Estimated by a model fitted to DFT

monoclinic ZrO2 in P21/c, interstitial H next to interstitial Li; estimated HSE06; binding energy (positive if they attract) (H_i(-1) + Li_i(+1) → H_i–Li_i(0)): 0.53 eV
alpha-quartz SiO2 in P3221, As on Si's site next to interstitial K; estimated HSE06; binding energy (positive if they attract) (As_Si(-1) + K_i(-1) → As_Si–K_i(-2)): 0.68 eV
sinoite (disilicon dinitride oxide), In_{Si}-C_{N} complex; estimated HSE06; binding energy (positive if they attract) (between neutral defects): 0.67 eV
monoclinic hafnium oxide in P21/c, Ti_{Hf}-Na_{Hf} complex; ML-predicted HSE06; binding energy (positive if they attract) (Na_Hf(-3) + Ti_Hf(0) → Na_Hf–Ti_Hf(-3)): 0.46 eV
alpha-quartz GeO2 in P3121, Ag on Ge's site next to a vacancy of O; ML-predicted HSE06; binding energy (positive if they attract) (Ag_Ge(-3) + v_O(0) → Ag_Ge–v_O(-3)): 1.45 eV
2H-tungsten disulfide, vanadium interstitial adjacent to a Na interstitial; estimated HSE06; binding energy (positive if they attract) (Na_i(+1) + vanadium_i(+2) → Na_i–vanadium_i(+3)): -0.73 eV
bixbyite In2O3 in Ia-3, P on In's site next to interstitial Na; ML-predicted HSE06; binding energy (positive if they attract) (P_In(+1) + Na_i(+1) → P_In–Na_i(+2)): 0.08 eV
zinc-blende ZnS in F-43m, Hf on Zn's site next to I on S's site; ML-HSE06; binding energy (positive if they attract) (Hf_Zn(0) + I_S(-1) → Hf_Zn–I_S(-1)): 0.68 eV
zinc-blende gallium arsenide, Cl_{As}-As_{Ga} complex; ML-HSE06; binding energy (positive if they attract) (As_Ga(0) + Cl_As(0) → As_Ga–Cl_As(0)): 1.48 eV
beta-Ga2O3 in C2/m, As on Ga's site next to Si on Ga's site; estimated HSE06; binding energy (positive if they attract) (As_Ga(+2) + Si_Ga(+1) → As_Ga–Si_Ga(+3)): -0.57 eV
4H-silicon carbide, Mg_{C}-Be_{Si} complex; ML-estimated HSE06; binding energy (positive if they attract) (Fermi level at mid-gap): 2.13 eV
HfZrO4 in Pc, Fe on Hf's site next to interstitial H, an ordered alloy; estimated HSE06; binding energy (positive if they attract) (between neutral defects): 4.64 eV